Predictions of a model fitted to DFT for materials that may not exist (not simulated directly).

Within ML-DFT (r2SCAN), the (21-34) surface of AlMg2SbO6 [R-3] is found to have an ionisation energy of 5.91 eV.
The (0001) surface of Ta3AlGa2O12 [P63/m] was studied in ML-DFT (r2SCAN), where its ionisation energy equals 7.32 eV.
The (101) surface of PuRa2N3 [Cmcm] was studied in ML-r2SCAN+rVV10, where its ionisation energy equals 1.93 eV.
Within ML-DFT (r2SCAN), the (10-1) surface of KSb3S6 [C2/c] is found to have an ionisation energy of 5.15 eV.
The (210) surface of SnCs5P3 [Pnma] was studied in ML-r2SCAN+rVV10, where its ionisation energy equals 2.11 eV.
Within ML-r2SCAN+rVV10, the (011) surface of Na4Li2Zn3Si3S12 [Pca21] is found to have an ionisation energy of 5.40 eV.
Within ML-DFT (r2SCAN), the (010) surface of ordered Ti0.9Zr0.1O2 [C2/m] is found to have an ionisation energy of 7.51 eV.
The (0001) surface of GeH6S2Cl6 [P321] was studied in ML-r2SCAN+rVV10, where its ionisation energy equals 7.25 eV.